ML-r²SCAN gives BaRh3As2 (Cmmm) an electron-phonon resistivity at 300 K of 52 μΩ·cm.
ML-r²SCAN predicts that orthorhombic Ba7Ga17Se4S7 (Cmc2_1, No. 36) has an electron-phonon resistivity at 300 K of 120 μΩ·cm.
ML-r²SCAN gives orthorhombic Y2In15Ga11Au12 (Cmmm, No. 65) an electron-phonon resistivity at 300 K of 28.8 μΩ·cm.
ML-r²SCAN predicts that orthorhombic Hf2Te11 (Amm2, No. 38) has an electron-phonon resistivity at 300 K of 105 μΩ·cm.
ML-r²SCAN predicts that tetragonal TaW2C (P4/nmm, No. 129) has an electron-phonon resistivity at 300 K of 13.9 μΩ·cm.
ML-PBEsol predicts that monoclinic Sr2Y3As6 (C2/m, No. 12) has an electron-phonon resistivity at 300 K of 46.2 μΩ·cm.
ML-r²SCAN predicts that hexagonal MoNiAs2 (P6_3/mmc, No. 194) has an electron-phonon resistivity at 300 K of 30.9 μΩ·cm.
ML-r²SCAN gives tetragonal Hf4TaC4 (I4/m, No. 87) an electron-phonon resistivity at 300 K of 26.7 μΩ·cm.
ML-r²SCAN gives CaNiSi (Pnma) an electron-phonon resistivity at 300 K of 39.5 μΩ·cm.
ML-r²SCAN gives Ta2NbCrFeW5 (R3m) an electron-phonon resistivity at 300 K of 21.6 μΩ·cm.
ML-r²SCAN predicts that tetragonal Sc5SnW2C8 (I-4, No. 82) has an electron-phonon resistivity at 300 K of 73 μΩ·cm.
ML-r²SCAN predicts that hexagonal NbCo7 (P-6m2, No. 187) has an electron-phonon resistivity at 300 K of 31.6 μΩ·cm.
ML-PBEsol + SOC gives cubic Ta2CrFe (Fm-3m, No. 225) an electron-phonon resistivity at 300 K of 15.6 μΩ·cm.
ML-PBEsol gives hexagonal Rh2B3 (P6_3/mmc, No. 194) an electron-phonon resistivity at 300 K of 11.3 μΩ·cm.
ML-r²SCAN predicts that hexagonal Li3Al (P-6m2, No. 187) has an electron-phonon resistivity at 300 K of 16.1 μΩ·cm.
ML-r²SCAN gives monoclinic Ti2AlN (P2/m, No. 10) an electron-phonon resistivity at 300 K of 26.6 μΩ·cm.
ML-r²SCAN predicts that tetragonal ordered HfZn0.5Cd0.5 (P4mm, No. 99) has an electron-phonon resistivity at 300 K of 23.5 μΩ·cm.
ML-PBEsol gives trigonal Zr3Sc2Ta4C6 (P-3m1, No. 164) an electron-phonon resistivity at 300 K of 26.6 μΩ·cm.
ML-PBEsol gives monoclinic Ni5Se4 (P2_1/c, No. 14) an electron-phonon resistivity at 300 K of 28.1 μΩ·cm.
ML-PBEsol predicts that tetragonal VGaSi2 (P4/nmm, No. 129) has an electron-phonon resistivity at 300 K of 30.7 μΩ·cm.
ML-r²SCAN predicts that monoclinic Au2Si3Bi (C2/m, No. 12) has an electron-phonon resistivity at 300 K of 40.3 μΩ·cm.
ML-r²SCAN predicts that hexagonal LaRh6Ge4 (P-6m2, No. 187) has an electron-phonon resistivity at 300 K of 26.5 μΩ·cm.
ML-PBEsol gives monoclinic Zn7Al5 (C2/m, No. 12) an electron-phonon resistivity at 300 K of 5.5 μΩ·cm.
ML-r²SCAN gives cubic Mo3Fe2NiN (Fd-3m, No. 227) an electron-phonon resistivity at 300 K of 114 μΩ·cm.